# Machine-learning estimates

the magnesium aluminum oxide Mg₁₂Al₁₄O₃₃ (space group No. 82) was studied in ML-DFT (r2SCAN), where its n_max − n_min equals 0.005.
Within ML-r2SCAN+U shifted to the HSE06 gap, the cadmium cerium neptunium oxide CdCeNpO₆ (space group No. 102) is found to have a direct optical absorption onset E_onset at 1 μm⁻¹ of 3.63 eV.
CaCuZn (space group C2/m) was studied in ML-DFT (r2SCAN), where its width of the hyperbolic region equals 0.000 eV.
Within ML-DFT (r2SCAN), Sr2YAlO5 (space group P21/c) (at 300 K) is found to have a median vg of heat-carrying phonons of 2.92 km/s.
Within ML-r2SCAN+rVV10, RbPaH₂Cl₈ (space group No. 81) is found to have a D_calc of 3.02 g/cm³.
Within ML-DFT (r2SCAN), intermetallic Mg₃Re₂Zn₉ (space group No. 71) is found to have a magnon bandwidth W of 283 meV.
Within ML-r2SCAN shifted to the HSE06 gap, the thallium cadmium fluoride Tl₂CdF₆ (space group No. 164) is found to have a direct absorption coefficient at 589 nm of 0.0 per μm.
intermetallic Ti₅Mo₃ (space group No. 25) was studied in ML-DFT (r2SCAN), where its ħω of the lowest plasmon equals 10.3 eV.
Within ML-DFT (r2SCAN), NbV3Co2P2 (space group P3m1) is found to have a volume-normalised absorption cross-section of a small spherical particle in water over 400–700 nm of 10.2 μm²/μm³.
Within ML-r2SCAN+rVV10, the calcium strontium hafnium oxide Ca₂Sr₂Hf₂O (space group No. 12) is found to have a stiffness matrix element C33 of 59 GPa.
intermetallic Sc₂MgRh₄Ga (space group No. 123) was studied in ML-DFT (r2SCAN), where its volume-normalised absorption cross-section of a small spherical particle in water over 700–1350 nm equals 4.84 μm²/μm³.
Si₆H₁₇GeN₃O₃ (space group No. 2) was studied in ML-r2SCAN+rVV10 shifted to the HSE06 gap, where its theoretical maximum power conversion efficiency of a 0.5 μm thick solar cell from direct absorption equals 0.1 %.